Estimated by a model fitted to DFT

Calculations on tin replacing a hafnium atom paired with a titanium atom occupying a hafnium site in ferroelectric orthorhombic HfO2 with estimated HSE06 yield an energy lowering upon pairing, Sn_Hf(-2) + Ti_Hf(-2) → Sn_Hf–Ti_Hf(-4) of -0.31 eV.